Estimated by a model fitted to DFT

ML-predicted hybrid DFT (HSE06) predicts that a Ta atom occupying a Ga lattice site next to a Ga vacancy in β-gallium sesquioxide (remark: shallow levels aren't counted) has a (+2/+1) thermodynamic transition level below the conduction band edge of 3.47 eV.
ML-predicted hybrid DFT (HSE06) predicts that Na$_{i}$ migration in zirconium(IV) oxide (space group P4$_2$/nmc, #137) (tetragonal, 1+ charge state) has a migration barrier of 1.48 eV.
ML-DFT (r2SCAN) predicts that vacancy-assisted diffusion of substitutional As on Ti sites in titanium disilicide (space group Fddd, #70) (C54) has a migration barrier of 3.73 eV.
surrogate hybrid DFT (HSE06) predicts that a Re atom occupying a Ca lattice site next to an Y atom occupying a Ca lattice site in fluorite calcium difluoride has a pairing energy (isolated defects minus complex) for (Re$_{Ca}$-Y$_{Ca}$)[0] from Re$_{Ca}$[-1] + Y$_{Ca}$[+1] of 0.78 eV.
ML-hybrid DFT (HSE06) gives an As atom occupying a N lattice site next to a Hf atom occupying an Al lattice site in wurtzite aluminium nitride a pairing energy (isolated defects minus complex) for (As$_{N}$-Hf$_{Al}$)[0] from As$_{N}$[0] + Hf$_{Al}$[0] of 0.42 eV.
estimated DFT (r2SCAN) predicts that vacancy-assisted diffusion of substitutional W on In sites in indium monophosphide (space group F$\bar{4}$3m, #216) (zinc-blende, 2- charge state) has a migration barrier of 2.19 eV.
ML-predicted hybrid DFT (HSE06) predicts that Be on Si's site next to N on O's site in ZrSiO4 (space group I41/amd) has a pairing energy (isolated defects minus complex) for (Be$_{Si}$-N$_{O}$)[+2] from Be$_{Si}$[0] + N$_{O}$[+2] of 4.25 eV.
estimated DFT (r2SCAN) predicts that Pd$_{i}$ migration in hafnium(IV) oxide (space group Pca2$_1$, #29) (polar orthorhombic, neutral charge state) has a migration barrier of 1.41 eV.
ML-estimated hybrid DFT (HSE06) predicts that Br on O's site next to interstitial Cl in α-SnO (space group P4/nmm) has a pairing energy (isolated defects minus complex) for Fermi level at the conduction band minimum of 0.38 eV.
ML-estimated hybrid DFT (HSE06) predicts that a Ca atom occupying a Ga lattice site next to a Hf atom occupying a Ga lattice site in wurtzite gallium mononitride (space group P6$_3$mc, #186) has a pairing energy (isolated defects minus complex) for neutral defects of 3.28 eV.
ML-predicted hybrid DFT (HSE06) predicts that an As atom occupying a Si lattice site next to a Hf atom occupying a Si lattice site in low quartz (silicon(IV) oxide) has a pairing energy (isolated defects minus complex) for (As$_{Si}$-Hf$_{Si}$)[-1] from As$_{Si}$[-1] + Hf$_{Si}$[0] of 0.81 eV.
surrogate hybrid DFT (HSE06) gives a substitutional Al impurity next to the Ni interstitial in diamond-cubic germanium a pairing energy (isolated defects minus complex) for Fermi level in the middle of the gap of 0.18 eV.
ML-predicted DFT (r2SCAN) gives As$_{i}$ migration in germanium(IV) oxide (space group P4$_2$/mnm, #136) (rutile, 5+ charge state) a migration barrier of 1.28 eV.
ML-predicted DFT (r2SCAN) gives vacancy-assisted diffusion of substitutional Br on P sites in gallium monophosphide (space group F$\bar{4}$3m, #216) (zinc-blende, 3+ charge state) a migration barrier of 2.65 eV.
ML-estimated hybrid DFT (HSE06) predicts that Na on Si's site next to Ta on Si's site in diamond cubic Si (space group Fd-3m) (remark: shallow levels aren't counted) has a (+1/0) thermodynamic transition level above the valence band edge of 0.21 eV.
ML-hybrid DFT (HSE06) predicts that Ga on Se's site next to interstitial O in 2H-WSe2 (space group P63/mmc) has a pairing energy (isolated defects minus complex) for (Ga$_{Se}$-O$_{i}$)[-2] from Ga$_{Se}$[-2] + O$_{i}$[0] of 0.32 eV.
ML-predicted hybrid DFT (HSE06) predicts that an Ag atom occupying a Zn lattice site next to a Cd atom occupying a Zn lattice site in wurtzite zinc monoxide (remark: shallow levels aren't counted) has an acceptor ionization energy (0/-1) of 1.24 eV.
ML-estimated hybrid DFT (HSE06) predicts that a Ge atom occupying a Hf lattice site next to an In atom occupying a Hf lattice site in hafnium(IV) silicate (space group I4$_1$/amd, #141) (remark: shallow levels aren't counted) has a (+1/0) thermodynamic transition level above the valence band edge of 0.17 eV.
ML-estimated hybrid DFT (HSE06) predicts that a Fe atom occupying a Hf lattice site next to a S atom occupying an O lattice site in hafnium zirconate (space group Pc, #7) (long-range-ordered alloy) has a pairing energy (isolated defects minus complex) for (Fe$_{Hf}$-S$_{O}$)[-4] from Fe$_{Hf}$[-4] + S$_{O}$[0] of 0.94 eV.
estimated hybrid DFT (HSE06) predicts that a Sc atom occupying a B lattice site next to a W atom occupying a B lattice site in c-boron monoarsenide (remark: shallow levels aren't counted) has a donor ionization energy (+1/0) of 0.5 eV.
ML-estimated hybrid DFT (HSE06) predicts that F on C's site next to Ge on C's site in C (space group Fd-3m) has a pairing energy (isolated defects minus complex) for (F$_{C}$-Ge$_{C}$)[-2] from F$_{C}$[-2] + Ge$_{C}$[0] of 3.34 eV.
ML-estimated hybrid DFT (HSE06) gives Sr on Si's site next to a vacancy of Si in β-Si3N4 (space group P63/m) a pairing energy (isolated defects minus complex) for (Sr$_{Si}$-V$_{Si}$)[+2] from Sr$_{Si}$[+2] + V$_{Si}$[0] of 3.8 eV.
estimated hybrid DFT (HSE06) predicts that a Te atom occupying an O lattice site next to the Fe interstitial in ceria (ceric oxide) has a pairing energy (isolated defects minus complex) for neutral defects of 0.51 eV.
ML-estimated hybrid DFT (HSE06) gives a Ta atom occupying a Si lattice site next to the Na interstitial in 4H-carborundum (remark: shallow levels aren't counted) a (+2/+1) thermodynamic transition level above the valence band edge of 1.78 eV.
surrogate hybrid DFT (HSE06) gives a Ge vacancy next to the Na interstitial in zinc-blende SiGe (long-range-ordered alloy) (remark: shallow levels aren't counted) a (-1/-2) thermodynamic transition level above the valence band edge of 0.76 eV.
estimated hybrid DFT (HSE06) gives an Al atom occupying a B lattice site next to the Ni interstitial in cubic boron nitride (remark: shallow levels aren't counted) a (+1/0) thermodynamic transition level above the valence band edge of 3.04 eV.
estimated hybrid DFT (HSE06) gives a B atom occupying a Ti lattice site next to a N atom occupying an O lattice site in anatase titanium(IV) oxide (space group I4$_1$/amd, #141) a pairing energy (isolated defects minus complex) for (B$_{Ti}$-N$_{O}$)[-2] from B$_{Ti}$[-1] + N$_{O}$[-1] of 0.19 eV.
ML-hybrid DFT (HSE06) predicts that the Cr interstitial next to the H interstitial in wurtzite beryllium monoxide (space group P6$_3$mc, #186) has a pairing energy (isolated defects minus complex) for (Cr$_{i}$-H$_{i}$)[+3] from Cr$_{i}$[+2] + H$_{i}$[+1] of -1.2 eV.
estimated hybrid DFT (HSE06) gives a Ge atom occupying an Al lattice site next to a Sc atom occupying an Al lattice site in corundum (aluminum(III) oxide) (remark: shallow levels aren't counted) a (+1/-1) thermodynamic transition level above the valence band edge of 5.53 eV.
ML-estimated hybrid DFT (HSE06) predicts that Ca on La's site next to Sr on La's site in hexagonal La2O3 (space group P-3m1) has a pairing energy (isolated defects minus complex) for (Ca$_{La}$-Sr$_{La}$)[0] from Ca$_{La}$[0] + Sr$_{La}$[0] of 0.66 eV.
ML-estimated hybrid DFT (HSE06) gives an In atom occupying a Mo lattice site next to a Ti atom occupying a Mo lattice site in 2H-moly disulfide a pairing energy (isolated defects minus complex) for (In$_{Mo}$-Ti$_{Mo}$)[-3] from In$_{Mo}$[-2] + Ti$_{Mo}$[-1] of -0.6 eV.
estimated hybrid DFT (HSE06) predicts that a Mo atom occupying a Zn lattice site next to a Se vacancy in cubic zinc monoselenide has a pairing energy (isolated defects minus complex) for (Mo$_{Zn}$-V$_{Se}$)[-1] from Mo$_{Zn}$[-1] + V$_{Se}$[0] of 1.29 eV.